# A fitted model's guesses

With ML-DFT-r2SCAN, we obtain for Hf₁₈Ir₃La₃Sb₆Sn₄ (space group P3̄m1, trigonal) a V/N of 23.1 Å3/atom.
With ML-r2SCAN+rVV10 shifted to the HSE06 gap, we obtain for C₁₁H₉I₂NO₂ (space group P1̄, triclinic) a birefringence Δn at 589 nm of 0.59.